Task: estimate the ML-r2SCAN with HSE06 band edges result for a substitutional Cl impurity at the O site in HfCa2O4 (Pbam, #55) (remark: further charges may be stable).
Answer: (0/1+) level relative to the valence band maximum 5.12 eV

Q: What does ML-HSE give for a Mg-on-Se antisite defect in Mg4PoSe3 (P-3m1, #164) (remark: further charges may be stable)?
A: The (0/1+) level relative to the valence band maximum is 0.88 eV.

Task: estimate the ML-HSE result for a substitutional F impurity at the S site in lithium hexathiohypodiphosphate (P-3m1, #164) (remark: further charges may be stable).
Answer: (0/1+) level relative to the valence band maximum 1.56 eV

Task: estimate the ML-DD-RSH-CAM result for Ni on Zn's site in MgZn2O3 (Imm2) (remark: further charges may be stable).
Answer: (0/1+) level relative to the valence band maximum 2.23 eV

Task: estimate the ML-DD-RSH-CAM result for As vacancy in HgZn2Si3As6 (I212121) (remark: further charges may be stable).
Answer: (0/1+) level relative to the valence band maximum 0.40 eV

Task: estimate the ML-HSE result for a Pt-on-Ca antisite defect in Pt3Ca2O8 (R-3m, #166) (remark: further charges may be stable).
Answer: (0/1+) level relative to the valence band maximum 0.60 eV

Task: estimate the ML-r2SCAN with HSE06 band edges result for a Nb-on-Al antisite defect in aluminium niobate (C2/m, #12) (remark: further charges may be stable).
Answer: (0/1+) level relative to the valence band maximum 4.31 eV

Task: estimate the ML-HSE result for a substitutional F impurity at the Se site in silver aluminum diselenide (I-42d, #122) (remark: further charges may be stable).
Answer: (0/1+) level relative to the valence band maximum 1.76 eV

Q: What does ML-DD-RSH-CAM give for a H interstitial defect in indium orthoniobate (P2/c, #13) (remark: further charges may be stable)?
A: The (0/1+) level relative to the valence band maximum is 4.91 eV.

Q: What does ML-DD-RSH-CAM give for a missing O atom in Bi2OS2 (P4/nmm, #129) (remark: further charges may be stable)?
A: The (0/1+) level relative to the valence band maximum is 1.21 eV.

Q: What does ML-HSE give for a substitutional Al impurity at the Mg site in 1:2 ordered perovskite barium magnesium niobium oxide (remark: further charges may be stable)?
A: The (0/1+) level relative to the valence band maximum is 4.09 eV.

Task: estimate the ML-HSE result for a missing Te atom in Sc3Ge2SbTe8 (Cm, #8) (remark: further charges may be stable).
Answer: (0/1+) level relative to the valence band maximum 0.52 eV